Compound  Space group  Functional  E_f [eV per atom]
tetragonal ZrPd4In3  No. 123  ML-r²SCAN  -0.65